Please note that all values here are machine-learned estimates of the indicated method's results, not actual calculations or measurements. Some random noise has been added.

According to estimated HSE06 hybrid DFT, the binding energy (positive if they attract) (between neutral defects) for Sc on Zn's site next to interstitial O in zinc-blende ZnS (F-43m) equals 3.92 eV.
Here the trapping energy (energy released when the neutral cluster binds one more neutral interstitial) for an interstitial scandium atom trapped by the dopant-decorated vacancy As3V in silicon (Si) is given by estimated HSE06 hybrid DFT as 3.0 eV.
For the bulk-to-interface segregation energy of one platinum atom in an interstitial position at the Ge(110) face beneath a layer of Li (bcc) (remark: an idealized interface), estimated r2SCAN meta-GGA yields about -2.72 eV.
Checked the estimated r2SCAN meta-GGA interface segregation energy for a single selenium atom replacing Ge at the junction of Bi and Ge(111) (remark: an idealized interface) and got -1.8 eV.
In the case of the Pt2Ge/Si(111) interface with substitutional magnesium on the Si site (remark: an idealized interface), the segregation energy (dopant energy at the best interface site minus that inside the semiconductor) from estimated r2SCAN meta-GGA is -3.06 eV.
